According to ML-r2SCAN+rVV10, amorphous Zn₀.₄₅Sn₀.₃₁Y₀.₂₄O₁.₄₃ (remark: a learned potential made the glass) has a volumetric mass density of 5.92 g/cm³.